Estimates for ideal, clean interfaces

According to estimated r2SCAN+rVV10, P21/c MoO2(10-1) on P42/mnm SnO2(100) (remark: this method failed a lab check: work of separation) has a work of separation of 2.66 J/m^2. At the estimated r2SCAN+rVV10 level, P6/mmm TaB2(0001) on Pm-3m LaAlO3(110) (remark: this method failed a lab check: work of separation) shows a work of separation of 2.19 J/m^2. According to estimated r2SCAN+rVV10, the R-3c AlF3(01-12)/I4/mmm OsAl2(101) interface has a work of separation of 0.56 J/m^2. At the estimated r2SCAN+rVV10 level, the Fd-3m LaPt2(110)/P4_2/mnm MgSb2O6(100) interface (remark: this method failed a lab check: work of separation) shows a work of separation of 2.56 J/m^2. At the estimated r2SCAN+rVV10 level, the P6_3/mmc Tc(10-10)/I4_1/amd Mo2N(001) interface shows a work of separation of 4.26 J/m^2. At the estimated r2SCAN+rVV10 level, the Im-3m Cs(110)/R-3m Sr2NI(0001) interface (remark: this method failed a lab check: work of separation) shows a work of separation of 0.36 J/m^2. At the estimated r2SCAN+rVV10 level, the Pm-3m CoGa(110)/Pnma LaYO3(100) interface (remark: this method failed a lab check: work of separation) shows a work of separation of 1.11 J/m^2. At the estimated r2SCAN+rVV10 level, In(101) on TiAl-ended Ti3AlN(001) (antiperovskite structure) (remark: this method has passed no lab check, and failed one on pairs that react) shows a work of separation of 1.98 J/m^2. According to estimated r2SCAN+rVV10, Fm-3m TiC(100) on P63/mmc MnBi(10-10) has a work of separation of 1.17 J/m^2. According to estimated r2SCAN+rVV10, the Cmcm TaB(111)/P4/mmm TiAl(101) interface has a work of separation of 4.14 J/m^2. At the estimated r2SCAN+rVV10 level, the P6_3/mmc Lu(0001)/Pa-3 ZnSe2(110) interface (remark: this method failed a lab check: work of separation) shows a work of separation of 3.65 J/m^2. At the estimated r2SCAN+rVV10 level, the Pm-3m CoAl(110)/Pm-3m Fe4N(100) interface shows a work of separation of 4.77 J/m^2. According to estimated r2SCAN+rVV10, Pnma SrRuO3(010) on P63/mmc PtSn(10-10) has a work of separation of 1.46 J/m^2. According to estimated r2SCAN+rVV10, the Pm-3n V3Si(100)/Pm-3m LaSn3(110) interface has a work of separation of 2.74 J/m^2. At the estimated r2SCAN+rVV10 level, the Fd-3m Fe3O4(100)/I-42m Cu2CdGeSe4(001) interface (remark: this method failed a lab check: work of separation) shows a work of separation of 0.81 J/m^2. According to estimated r2SCAN+rVV10, the Fm-3m TbTe(100)/P6_3/mmc Ru(10-11) interface has a work of separation of 2.66 J/m^2.